ML-r2SCAN gives La3Y6V3CuSi2 (R-3m, #166) a largest spin moment within a sphere of 2.03 μB.
ML-HSE06+SOC gives an In0.1875Al0.8125As0.125Sb0.875/GaP heterostructure, strained to InAs (001) an estimated first layer's gap of 1.42 eV.
ML-HSE06 predicts that Si8H2Cu2N12O (C2/c, #15) has an estimated least direct gap of 3.68 eV.
ML-r2SCAN gives Y4Sc3 (I4/mmm, #139) a daylight through a 10 nm film of 33.7 %.
ML-r2SCAN predicts that Ba3As2Ge2 (Immm, #71) has a reflectance (450 nm) of 37.4 %.
ML-r²SCAN+U+rVV10 shifted to the HSE06 gap predicts that Hf3TeCl7 (P3m1) has an onset of direct absorption at 10 per μm of 1.53 eV.
ML-r2SCAN predicts that SrAg3GaSe4 (C2/c, #15) (at T = 300 K) has a heat capacity weighted anharmonic linewidth percent of frequency of 7.90.
ML-r²SCAN+SOC gives Mg8InTe5As5 (P1, #1) a conduction spin splitting coefficient α of 0.1236 eV Å.
ML-r²SCAN+rVV10 predicts that NbB3C2Se3 (Cm, #8) has a least unscreened plasma energy over polarisations of 0.38 eV.
ML-r²SCAN+rVV10 predicts that CuZn(110) on CaO(001) (rock salt structure) (remark: this method failed a lab check) has a contact angle of 121 degrees.
ML-r2SCAN gives CuIrPt2 (Cmmm, #65) a spin polarisation at Fermi level of -7 %.
ML-r2SCAN predicts that BaOF (Cm, #8) has a universal anisotropy index of 0.49.